Surrogate-model predictions

| Formula | Method | Remark | Result |
|---|---|---|---|
| Pmn2_1 TaIrTe4(001) with a Fm-3m Ag(110) overlayer | ML-estimated r²SCAN+rVV10 | - | work of interfacial separation 0.9 J/m^2 |
| Fdd2 Ag2O3(010) with a Fm-3m Ni(111) overlayer | ML-estimated r²SCAN+rVV10 | this method failed a lab check: work of separation | work of interfacial separation 4.8 J/m^2 |
| Ccce AuSn4(010) on C2/c SnNb2O6(001) | ML-estimated r²SCAN+rVV10 | this method failed a lab check: work of separation | work of interfacial separation 0.4 J/m^2 |
| P-43m Cu3VS4(110) with an I4/mmm WSi2(101) overlayer | ML-estimated r²SCAN+rVV10 | this method failed a lab check: work of separation | work of interfacial separation 1.3 J/m^2 |
| Cmc2_1 BaZnF4(110) with an I-42d AgGaTe2(101) overlayer | ML-estimated r²SCAN+rVV10 | - | work of interfacial separation 0.5 J/m^2 |
| I-42d CuBS2(101) with a Fm-3m RbBr(110) overlayer | ML-estimated r²SCAN+rVV10 | - | work of interfacial separation 0.5 J/m^2 |
| P6_3/mmc Cr2AlC(0001) with an Im-3m Ir3Ge7(110) overlayer | ML-estimated r²SCAN+rVV10 | - | work of interfacial separation 4 J/m^2 |
| Im-3m K(111) with a Fm-3m Ca(111) overlayer | ML-estimated r²SCAN+rVV10 | - | work of interfacial separation 0.5 J/m^2 |
| Y(0001) on NiSi2(110) (fluorite structure) | ML-estimated r²SCAN+rVV10 | this method has passed no lab check, and failed one on pairs that react | work of separation (WoS) 3.2 J/m^2 |
| F-43m InSb(110) with a Cc Cu2SiS3(010) overlayer | ML-estimated r²SCAN+rVV10 | - | work of interfacial separation 0.4 J/m^2 |
| Pnma Cr3C2(001) with a Pnnm PtGe2(101) overlayer | ML-estimated r²SCAN+rVV10 | - | work of interfacial separation 3.4 J/m^2 |
| P6_3/mmc Be(0001) with a P4/mmm CuAu(001) overlayer | ML-estimated r²SCAN+rVV10 | - | work of interfacial separation 3.5 J/m^2 |
| P4/nmm AcOCl(001) on P-3m1 SrMg2N2(0001) | ML-estimated r²SCAN+rVV10 | - | work of interfacial separation 0.2 J/m^2 |
| I4/mmm CsAuCl3(001) with a Pm-3n W(100) overlayer | ML-estimated r²SCAN+rVV10 | this method failed a lab check: work of separation | work of interfacial separation 0.7 J/m^2 |
| Fm-3m HoAs(100) with a P6_3/mmc Re(0001) overlayer | ML-estimated r²SCAN+rVV10 | - | work of interfacial separation 2.4 J/m^2 |
| Fd-3m PrMg2(111) with a P6_222 NbSi2(0001) overlayer | ML-estimated r²SCAN+rVV10 | - | work of interfacial separation 2.6 J/m^2 |
| Fm-3m YH2(111) with a Pnma Nb2C(100) overlayer | ML-estimated r²SCAN+rVV10 | - | work of interfacial separation 2.3 J/m^2 |
| Cmcm ZrSi2(010) on Cmcm Al2TiO5(010) | ML-estimated r²SCAN+rVV10 | this method failed a lab check: work of separation | work of interfacial separation 1.6 J/m^2 |
| P6_3/mmc Mg(0001) with an I4/mmm WSi2(110) overlayer | ML-estimated r²SCAN+rVV10 | - | work of interfacial separation 2.3 J/m^2 |
| Co(0001) on NbN(001) (rock salt structure) | ML-estimated r²SCAN+rVV10 | this method has passed no lab check, and failed one on pairs that react | work of separation (WoS) 3.1 J/m^2 |
| R-3m BaGeF6(11-20) with a Fm-3m YSb(100) overlayer | ML-estimated r²SCAN+rVV10 | this method failed a lab check: work of separation | work of interfacial separation 0.4 J/m^2 |
| Fm-3m Xe(110) with a Pnma YF3(010) overlayer | ML-estimated r²SCAN+rVV10 | - | work of interfacial separation 0.2 J/m^2 |
| Pm-3m PrMg(110) on R3m BaTiO3(11-20) | ML-estimated r²SCAN+rVV10 | this method failed a lab check: work of separation | work of interfacial separation 2.2 J/m^2 |
| Ia-3 Y2O3(110) with an Im-3m V(110) overlayer | ML-estimated r²SCAN+rVV10 | this method failed a lab check: work of separation | work of interfacial separation 1.9 J/m^2 |